Learned estimates of DFT results

Task: estimate the ML-r2SCAN+rVV10 with HSE06 band edges result for R-3m Sb2Te3(0001) on P-4m2 AlInP2(100) [zincblende (110)].
Answer: valence offset (film less substrate) 0.56 eV

Task: estimate the ML-r2SCAN+rVV10 result for amorphous Y0.74Sc0.21Si0.05O0.61N0.61 (remark: a learned potential made the glass).
Answer: density 4.77 g/cm³

Q: What does ML-r2SCAN+rVV10 with HSE06 band edges give for Ga(010) on a ScN(001) substrate?
A: The electron barrier is -0.23 eV.

Q: What does ML-r2SCAN+rVV10 give for the V_Ag^{0} defect in InMgAgSe3 (Cm, No. 8) (Ag-rich conditions)?
A: The formation energy is 0.60 eV.

Task: estimate the ML-r2SCAN result for amorphous Al43As33Ta24 oxide (remark: a learned potential made the glass).
Answer: estimated gap with tail states 3.68 eV

Task: estimate the ML-r2SCAN result for amorphous SiO2/HfO2 with an oxide layer of 50% Ac and 50% Rb (remark: a learned potential made the glass; this method failed a lab check; the HfO2 is largely crystalline).
Answer: threshold shift -1.340 V

Q: What does an ML model of a dielectric-dependent hybrid with spin–orbit coupling give for the interface of Bi0.5La0.5ScO3 with Y0.5La0.5ScO3 (substrate: SrZr0.75Sn0.25O3(001)) (remark: this method failed a lab check)?
A: The hole barrier from the first layer into the second is 0.63 eV.

Task: estimate the ML-r2SCAN result for the (010) face of AgBa2Li3Te4 (Pmc21, No. 26).
Answer: surface energy 0.38 J/m2

Q: What does ML-r2SCAN give for the Mg_Cr + Cr_Mg antisite pair in MgCr4O (C2/c, No. 15) (charge: 0)?
A: The energy to exchange two nearby atoms is 0.74 eV.

Q: What does ML-r2SCAN with HSE06 band edges give for the Ac_i defect in NpAcN3 (R-3c, No. 167) (remark: further charges may be stable)?
A: The transition level above valence band (0/-1) is 1.83 eV.

Task: estimate the ML-r2SCAN result for Au4Sn2Ag2In2Ca (Pmmm, No. 47).
Answer: estimated band gap 0.00 eV

Q: What does ML-r2SCAN give for NaSbP2S6 (P-1, No. 2)?
A: The shear modulus is 11.2 GPa.